# Neural-network predictions for real and hypothetical materials (not simulated directly)

Compound & Space group & System & Functional & Remark & Result \\
\hline
CoSi & Cm, #8 & (10$\bar{1}$) face & ML-r²SCAN & - & WF 4.85 eV \\
AgHg2GaS4 & I-42m & Mg on Ag's site, in the growth that favours it most & ML-r2SCAN with HSE06 band edges & further charges may be stable & ΔH$_f$ (E$_F$ = E$_{VBM}$ + E$_g$/2) -0.25 eV \\
BeZn$_2$O$_3$ & Imm2, #44 & (112) face & ML-r²SCAN & - & surface energy σ 1.20 J m-2 \\
Hf$_{53}$Te$_{25}$Sn$_{12}$Sb$_{10}$ glass & - & - & ML-r²SCAN & a learned potential made the glass & total dielectric constant (electronic + ionic) 19.5 \\
β-Al$_{0.75}$In$_{0.5}$Ga$_{0.75}$O$_3$/β-Al$_{1.25}$Ga$_{0.75}$O$_3$ heterojunction on a ($\bar{2}$01) β-In$_{0.5}$Ga$_{1.5}$O$_3$ substrate & - & - & an ML model of a dielectric-dependent hybrid + spin-orbit coupling & this method failed a lab check & conduction band offset of the second layer with respect to the first layer 0.57 eV \\
NiAl3SiN5 & P21212 & N vacancy & an ML model of the study of a defect (r2SCAN, against HSE06's band edges) & further charges may be stable & formation energy of the defect with the Fermi level at mid-gap, under growth conditions that favour it 2.47 eV \\
amorphous In17Se41Te42 & - & - & ML-r2SCAN with HSE06's shift & a learned potential made the glass; this method failed a lab check & predicted band gap energy by the Tauc method 0.76 eV \\
V2(BF4)F6 & P1 & F and V on each other's sites, charge: 0 & ML-r2SCAN+U & - & energy cost of swapping two nearby atoms 6.02 eV \\
AgSeO4 (110) & Pnma & - & ML-r²SCAN & - & surface energy σ 0.33 J m-2 \\
CaVAsPtO$_8$ & P$\bar{3}$m1, #164 & - & ML-r²SCAN & - & E$_f$ -1.87 eV per atom \\
Cu2ZnF6 & Cmm2 & - & ML-r²SCAN & - & CBM effective mass 12.5 m_0 \\
Fe$_{21}$W$_2$B$_6$ & Fm$\bar{3}$m, #225 & - & ML-r²SCAN & - & bulk modulus B$_0$ 207 GPa \\
In$_5$IrY$_3$ & P$\bar{6}$2m, #189 & - & ML-r²SCAN & - & bulk modulus B$_0$ 82 GPa \\
Cu$_2$IrF$_{12}$ & P$\bar{1}$, #2 & - & ML-r2SCAN+U+rVV10 & - & hole effective mass m$_h$* 9.7 m_0 \\
F-43m BeS(110) on I41/a SrWO4(112) & - & - & ML-r2SCAN+rVV10 with HSE06 band edges & - & valence band offset of the film with respect to the substrate 2.36 eV \\
Li$_8$AtH$_4$BrCl$_2$ & P$\bar{1}$, #2 & - & ML-r2SCAN+rVV10 & - & hole effective mass m$_h$* 2.04 m_0 \\
LaAs3S6 & Pbcm & (130) surface, from the bulk band edges & ML-HSE06 & - & VBM depth below vacuum 5.79 eV \\
ZnHgAs$_2$ & P4$_2$/m, #84 & interstitial arsenic ($\mathrm{As_{i}}$) & ML-HSE06 & further charges may be stable & (1+/0) level relative to the valence band maximum 0.52 eV \\
Mg$_2$SiO$_4$ & Cmc2$_1$, #36 & tellurium replacing oxygen ($\mathrm{Te_{O}}$) & ML-r2SCAN with HSE06 band edges & further charges may be stable & (0/1-) level relative to the valence band maximum 5.83 eV \\
rocksalt CrS & - & single S ↔ Cr site swap, charge: 0 & ML-r²SCAN & - & energy cost of swapping two nearby atoms 5.73 eV \\
crystalline Mo$_3$ZrN$_4$ on top of a-Al$_2$O$_3$, with 7 interfacial O atoms per nm² & - & - & ML-r²SCAN & a learned potential made the glass; this method failed a lab check & effective metal work function 5.38 eV \\
VIn$_2$Te$_4$ & P$\bar{3}$m1, #164 & interstitial vanadium & ML-DD-RSH-CAM & further charges may be stable & (1+/0) level relative to the valence band maximum 1.20 eV \\
Ba2LaAg5Se6 & C2/m & at 300 K & ML-r2SCAN+rVV10 & - & lattice thermal conductivity κ$_l$ in the absence of isotopic disorder 0.58 W/m·K \\
Zn$_{0.1875}$Cd$_{0.8125}$Se/Cd$_{0.5}$Mg$_{0.5}$S$_{0.5}$Se$_{0.5}$ heterojunction on a (001) InP substrate & - & - & ML-HSE06 + spin-orbit coupling & this method failed a lab check & valence band offset of the first layer with respect to the second layer 0.67 eV \\
P$_5$H$_6$C$_5$Br$_{11}$N$_8$ & P2$_1$/m, #11 & - & ML-r2SCAN+rVV10 & - & CBM effective mass 3.9 m_0 \\
amorphous Sb44Te54S2 & - & - & ML-r2SCAN+rVV10 & a learned potential made the glass & mass density 5.83 g cm⁻³ \\
P6$_3$/mmc titanium(0001) grown on Ima2 barium indate (100) & - & - & ML-r2SCAN+rVV10 & this method failed a lab check & work of separation per unit area 4.35 J m-2 \\
YAl4FeIr2Rh8 & P4/mmm & - & ML-r²SCAN & - & free-carrier plasma frequency 3.13 eV \\
Pt$_3$W on top of a-Al$_2$O$_3$ & - & - & ML-r²SCAN & a learned potential made the glass; this method failed a lab check & effective metal work function 5.01 eV \\
amorphous Si34Te33Se33 & - & - & ML-r2SCAN+rVV10 & a learned potential made the glass & elastic modulus 15.7 GPa \\
TeCa$_3$O$_4$ & Cmmm, #65 & neutral oxygen-site vacancy ($\mathrm{V_{O}}$), oxygen chemical potential at its upper limit & ML-r²SCAN & - & formation energy 3.76 eV \\
I41md NbAs(001) on R-3m Sr3V2O8(0001) & - & - & ML-r2SCAN+rVV10 with HSE06 band edges & this method failed a lab check & n-type Schottky barrier 0.42 eV \\